Q: What does ML-DFT (r2SCAN) give for Ta8TiMoRu2 (P4/mmm)?
A: The width of hyperbolic range is 0.000 eV.

Q: What does ML-DFT (r2SCAN) give for Te5BiAs2 (I4/mcm)?
A: The width of hyperbolic range is 0.000 eV.

Task: estimate the ML-DFT (r2SCAN) result for Ga4Al2Sn (P-1).
Answer: width of hyperbolic range 0.000 eV

Q: What does ML-r2SCAN+rVV10 give for Sr5CaY2InN4 (P4/mmm)?
A: The width of hyperbolic range is 0.257 eV.

Task: estimate the ML-DFT (r2SCAN) result for LaMg3Ir (P21/m).
Answer: width of hyperbolic range 0.000 eV

Q: What does ML-DFT (r2SCAN) give for Ni7Pt2 (C2/m)?
A: The width of hyperbolic range is 0.000 eV.

Q: What does ML-DFT (r2SCAN) give for NdOsB4 (Pbam)?
A: The width of hyperbolic range is 0.000 eV.

Q: What does ML-DFT (r2SCAN) give for SrLaNb2Al (Imm2)?
A: The width of hyperbolic range is 0.000 eV.